* NiHfCl₆ (No. 164): ML-HSE estimated band gap 4.41 eV
* RbV₃O₆(SO₃)₂ (No. 173): ML-HSE estimated band gap 3.14 eV
* Ba₃Te₂O₉ (No. 15): ML-HSE estimated band gap 4.31 eV
* MoNi₂P₃ (No. 187): ML-HSE estimated band gap 0.00 eV